Machine-learning estimates, not calculations

When the monoclinic Co2Al9 (001)/AlB2-type ThNi2 (10-10) interface is calculated with surrogate r²SCAN+rVV10, the work of separation is 4.28 J/m².